Rough figures, taken from calculations and perturbed at random.

If approximate r²SCAN is used for H (interstitial) at the boundary between the Si0.5Ge0.5 layer and the underlying Si(110) (at a coverage of 1.19 × 10¹⁴ atoms cm⁻²) (remark: the alloy is an ordered stand-in), the resulting E_seg (from bulk Si) is about -0.01 eV.
For a bilayer with PtSTe on top of SnS (remark: this method failed a lab check: barrier for holes), we find the approximate r2SCAN+rVV10 with HSE06 band edges VBM of the bottom layer relative to the top layer to be about 0.2 eV.
In this work, the binding energy of the complex for F_O[+] + V_Hf[2-] ⇌ (F_O-V_Hf)[-] (isolated defects minus complex) for the F-vacancy pair (F_O–V_Hf) in monoclinic HfO2 (#14) (remark: the host may rearrange around F_O–v_Hf(-1); the host may rearrange around v_Hf(-2)) at the approximate PBE0 level is about 1.19 eV.
Here the ΦBn shift for the Sn_Si point defect in layer 1 of Si0.5Ge0.5/a-Ti0.50(Si,Ge)0.50 interface sample 9 (site 1, coordination environment: 1 Ti, 2 Ge, 2 Si) is given by approximate r2SCAN (Ansatz, on VASP's structure, k points: 4, spin orbit: False) as -0.1 eV.
The value we adopt for the approximate r²SCAN energy to transfer the dopant from the Si0.5Ge0.5 interior to the interface of As in place of Ge or Si at the interface of Si0.5Ge0.5 on Si(111) (0.65×10¹⁴ per cm²) (remark: the alloy is an ordered stand-in) is -0.10 eV.
For the In-Se pair (In_Si–Se_Si) in c-Si, the lowest energy found at a separation of 3.85 Å relative to the nearest-neighbor pair (charge state +1) at the approximate r²SCAN level of theory is 1.1 eV.
The short answer is that the approximate PBE0 acceptor level (0/-) above Ev for Ca on La's site next to Ca on La's site in rhombohedral LaAlO3 (R-3c) is 0.87 eV.
Q: What is the approximate r2SCAN+rVV10 unrelaxed interfacial cleavage energy for single-layer MoTe2 on a Sb(01-12) electrode? A: 0.75 J/m².
For reference, the approximate HSE E_seg (from bulk Si) for substitutional C on Ge or Si sites at the Si0.75Ge0.25/Si(110) interface (at a coverage of 1.19 × 10¹⁴ atoms cm⁻²) (remark: the alloy is an ordered stand-in) is about -0.05 eV.
Based on approximate HSE, the transition level (-/3-) above Ev for the C-F pair (C_Si–F_C) in 4H-SiC (#186) is estimated at about 2.98 eV.
